Machine-learning estimates, not calculations

## wurtzite GaN, Se_N-Cl_i pair
estimated HSE06 results
remark: shallow levels aren't counted
transition level for +1/0 relative to the VBM: 1.98 eV

## zinc-blende GaAs, Ba_Ga-Si_As complex
ML-HSE06 results
remark: shallow levels aren't counted
E(+1/0) − E_VBM: 0.1 eV

## β-Si3N4 [P63/m], Li interstitial and the O_i defect on neighbouring sites
ML-estimated HSE06 results
remark: shallow levels aren't counted
ε(+1/-1) above the valence band maximum: 1.67 eV

## α-Al2O3, Sn on Al's site next to a vacancy of O
surrogate HSE06 results
remark: shallow levels aren't counted
ε(0/-1) referenced to the valence band edge: 6.2 eV

## alpha-quartz SiO2 [P3221], substitutional lithium on the silicon sublattice beside hafnium at a silicon site
ML-HSE06 results
remark: shallow levels aren't counted
ε(-2/-3) − E_V: 4.51 eV

## 3C-SiC, substitutional Sc on the C site and an empty C lattice site side by side
ML-estimated HSE06 results
remark: shallow levels aren't counted
transition level above valence band (+2/+1): 0.91 eV

## bixbyite In2O3 [Ia-3], Ag on In's site next to interstitial O
surrogate HSE06 results
remark: shallow levels aren't counted
location of ε(+1/0) above the valence band edge: 0.65 eV

## InGaZnO4 [P2/m], K on In's site next to Sr on Ga's site, an ordered alloy
ML-HSE06 results
remark: shallow levels aren't counted
-2/-3 ionization level above the VBM: 1.53 eV

## orthorhombic Si2N2O, Zr on Si's site next to interstitial Be
ML-HSE06 results
remark: shallow levels aren't counted
0/-1 level, VBM-referenced: 5.82 eV

## monoclinic HfO2 [P21/c], Ag atom occupying a Hf site next to an O atom occupying a Hf site
ML-HSE06 results
remark: shallow levels aren't counted
ε(-4/-5) above the valence band maximum: 3.98 eV

## zinc-blende SiGe, B_Si substitutional defect as a nearest neighbour of Au occupying one Ge site, an ordered alloy
ML-estimated HSE06 results
remark: shallow levels aren't counted
0/-1 level relative to the VBM: 0.4 eV

## hexagonal La2O3, K_i interstitial beside a W_La substitution
ML-estimated HSE06 results
remark: shallow levels aren't counted
E(+3/+2) − E_VBM: 2.87 eV

## wurtzite AlN, C on Al's site next to Te on N's site
ML-predicted HSE06 results
remark: shallow levels aren't counted
(+4/+2) level measured from the valence band maximum: 0.35 eV

## Hf0.5Zr0.5O2 in hafnia's polar orthorhombic form, with Hf and Zr in alternate (001) planes, Ta-on-Zr substitution immediately neighbouring a single O vacancy
estimated HSE06 results
remark: shallow levels aren't counted
thermodynamic charge transition level (-3/-5) from the valence band: 5.51 eV

## cubic Y2O3 [Ia-3], substitutional hafnium on the yttrium sublattice paired with tungsten at an yttrium site
estimated HSE06 results
remark: shallow levels aren't counted
E(0/-1) − E_VBM: 4.98 eV

## bulk hexagonal BN, S_N-Y_B complex
estimated HSE06 results
remark: shallow levels aren't counted
thermodynamic +2/+1 level above the valence band: 0.26 eV

## C-type Sc2O3, 1NN complex of a vacancy left by a missing Sc atom with a single Na interstitial
estimated HSE06 results
remark: shallow levels aren't counted
+1/-2 level relative to the VBM: 1.42 eV

## beta-Ga2O3 [C2/m], In on Ga's site next to interstitial vanadium (V, which isn't a vacancy)
ML-predicted HSE results
remark: shallow levels aren't counted
E(1+/2+) - E_VBM: 3.14 eV

## tungstenite (WS2) [P63/mmc], N on the S sublattice next to one Y atom in place of a host W atom
ML-estimated HSE06 results
remark: shallow levels aren't counted
location of ε(0/-1) above the valence band edge: 0.36 eV

## zinc-blende InP [F-43m], As on In's site next to Hf on In's site
ML-estimated HSE06 results
remark: shallow levels aren't counted
(+2/+1) level measured from the valence band maximum: 0.49 eV

## diamond-cubic Ge [Fd-3m], As-on-Ge substitution adjacent to an extra Fe atom between lattice sites
surrogate HSE06 results
remark: shallow levels aren't counted
ε(+2/+1) referenced to the valence band edge: 0.15 eV

## zinc-blende ZnS, nearest-neighbor pair of the S vacancy and Ga in place of one Zn atom
estimated HSE06 results
remark: shallow levels aren't counted
transition level above valence band (0/-1): 2.75 eV

## 2H-MoS2 [P63/mmc], C on the S site beside Ba in place of one Mo atom
ML-estimated HSE06 results
remark: shallow levels aren't counted
thermodynamic charge transition level (-1/-2) from the valence band: 1.02 eV

## monoclinic ZrO2 [P21/c], La at a Zr site paired with a Lu_Zr substitution
surrogate HSE06 results
remark: shallow levels aren't counted
transition level above valence band (0/-2): 1.18 eV